Values estimated by a neural network for materials that may not exist

* triclinic Ti7Al3Cu2Se13 in P-1, #2: ML-r2SCAN meta-GGA electrical resistivity at 300 K 158 μΩ·cm
* orthorhombic SrSc3Cu8As4 in Pmmn, #59: ML-r2SCAN meta-GGA electrical resistivity at 300 K 36.1 μΩ·cm